Estimates, from a fitted model

Table. ML-estimated fundamental band gap [electronvolts].
CdS0.18Te0.82 | 1.4
Sb0.2Bi0.8SeI | 1.3
Li3SbTe4 | 0.79
Sr(GdSe2)2 (space group Pnma) | 2.3
Au5SbS4 | 1.6
NaGaSe2 | 2.9
RbNbMoO6 | 3.2
K2Ru0.98Ir0.02Cl6 | 1.7
Li0.9Ag0.1Nb3Bi4O12 | 3.0
BeGeAs2 | 1.4
RbLaCd0.6Hg0.4Se3 | 2.4
Sc0.1Ga0.9N | 3.5
Mn0.32Cd3.68As2Br3 | 1.9
LiCaAsO4 | 5.5
InP0.84Sb0.16 | 1.0
Sr3Ta2Se9 | 1.4
Ce0.85Pr0.15GaSe3 (space group Pnma) | 1.4
La2.4Ho0.6TaO7 | 4.3
Cr0.25Cu0.75I | 1.4
Ge0.25Si0.75Se2 (space group I-42d) | 2.5
Al0.97Cr0.03P (space group F-43m) | 2.2
HoH2FO2 (space group Pnma) | 6.6
Rb2Cr3AgS6 | 1.4
Na3HO (space group Pm-3m) | 3.8